Rough figures, taken from calculations and perturbed at random

compound, space group, case, theory, remark, result
HfO2, Pca21, La on Hf's site next to Ta on Hf's site, approximate HSE, -, "pairing energy (neutral pair from neutral constituents, > 0 is attractive) 4.55 eV"
4H-silicon carbide, -, C_i–C_i pair, approximate HSE, -, "pairing energy (C_i^{0} + C_i^{0} → (C_i–C_i)^{0}, > 0 is attractive) 5.51 eV"
α-Al2O3, R-3c, C on Al's site next to Ti on Al's site, approximate HSE, C_Al–Ti_Al(-4) has rearranged away from the named sites; the host may rearrange around C_Al–Ti_Al(-4); the host may rearrange around C_Al(-3), "pairing energy (C_Al^{3-} + Ti_Al^{-} → (C_Al–Ti_Al)^{4-}, > 0 is attractive) 1.1 eV"
diamond cubic Si, Fd-3m, In on Si's site next to interstitial Ni, approximate HSE, -, "pairing energy (Fermi level in the middle of the gap, > 0 is attractive) 0.18 eV"
boron nitride, #216, Be_B–Si_B pair, approximate HSE, -, "pairing energy (Be_B^{-} + Si_B^{+} → (Be_B–Si_B)^{0}, > 0 is attractive) 0.94 eV"
monoclinic zirconium oxide, -, Al_Zr–F_O pair, approximate HSE, the host may rearrange around Al_Zr(+1), "pairing energy (Fermi level at the host's own trapped hole's level, > 0 is attractive) -0.34 eV"